Cd<sub>3</sub>Pb–ZrO<sub>2</sub> interface by ML-r2SCAN (remark: a learned potential made the glass; this method failed a lab check) → effective work function 3.98 eV